monoclinic CsBa2PO3NF (space group P21/c) was studied in ML-DFT-r2SCAN, where its density ρ equals 5.1 g/cm³.
orthorhombic La5Y4N9 (space group Pbcm) was studied in ML-DFT-r2SCAN, where its c-axis hole effective mass equals 1.0 mₑ.
tetragonal LaTi6Al11Ru7Pt17 (space group P41) was studied in ML-r2SCAN+rVV10, where its Fermi-level spin polarization magnitude equals 3 %.
Within ML-DFT-r2SCAN, Ta5Bi4 (space group C2/m) is found to have a Debye temperature of 186 K.